{"compound": "a-ZrO2 covered by AuHf", "method": "ML-r2SCAN meta-GGA", "remark": "a learned potential made the glass", "unrelaxed work of adhesion [J/m2]": 3.51}
{"compound": "a-SiO2 covered by Pt3Mo", "method": "ML-r2SCAN meta-GGA", "remark": "a learned potential made the glass", "unrelaxed work of adhesion [J/m2]": 0.62}
{"compound": "a-SiO2 covered by Re3Ti", "method": "ML-r2SCAN meta-GGA", "remark": "a learned potential made the glass", "unrelaxed work of adhesion [J/m2]": 2.28}
{"compound": "a-SiO2 covered by Hf3Sc", "method": "ML-r2SCAN meta-GGA", "remark": "a learned potential made the glass", "unrelaxed work of adhesion [J/m2]": 3.54}
{"compound": "Zn3Cu on amorphous ZrO2", "method": "ML-r2SCAN meta-GGA", "remark": "a learned potential made the glass", "unrelaxed work of adhesion [J/m2]": 0.85}
{"compound": "a-Al2O3 covered by AlBe, interfacial oxygen 7 nm⁻²", "method": "ML-r2SCAN meta-GGA", "remark": "a learned potential made the glass", "unrelaxed work of adhesion [J/m2]": 2.95}
{"compound": "a-ZrO2 covered by Os3Hf, interfacial oxygen 7 nm⁻²", "method": "ML-r2SCAN meta-GGA", "remark": "a learned potential made the glass", "unrelaxed work of adhesion [J/m2]": 3.50}
{"compound": "a-HfO2 covered by Sn3Ni", "method": "ML-r2SCAN meta-GGA", "remark": "a learned potential made the glass", "unrelaxed work of adhesion [J/m2]": 0.39}
{"compound": "a-HfO2 covered by Os3Ni", "method": "ML-r2SCAN meta-GGA", "remark": "a learned potential made the glass", "unrelaxed work of adhesion [J/m2]": 2.16}
{"compound": "crystalline Mo3NbC4 on amorphous Al2O3", "method": "ML-r2SCAN meta-GGA", "remark": "a learned potential made the glass", "unrelaxed work of adhesion [J/m2]": 0.90}
{"compound": "a-ZrO2 covered by crystalline TaScN2", "method": "ML-r2SCAN meta-GGA", "remark": "a learned potential made the glass", "unrelaxed work of adhesion [J/m2]": 2.46}
{"compound": "crystalline Pt3W on amorphous HfO2", "method": "ML-r2SCAN meta-GGA", "remark": "a learned potential made the glass", "unrelaxed work of adhesion [J/m2]": 2.41}